Approximate values from a learned model for materials that may not exist (not calculations)

ordered In₀.₂Ga₀.₈Sb [Imm2, #44] / ML-r2SCAN+rVV10 / mean κ_lat at 300 K with no phonon–isotope scattering (r2SCAN phonon BTE) 16.6 W/(m·K)
Pd₃GeO₈ [R-3m, #166], temperature: 300 / ML-r2SCAN meta-GGA / mean κ_lat at 300 K with no phonon–isotope scattering (r2SCAN phonon BTE) 62 W/(m·K)
Na₂MgMnF₆ [R3, #146], T/K = 300 / ML-r2SCAN+U / lattice thermal conductivity without isotope scattering 2.76 W/(m·K)
Y₂GeO₅ [C2/c, #15], T/K = 300 / ML-r2SCAN meta-GGA / lattice thermal conductivity without isotope scattering 3.19 W/(m·K)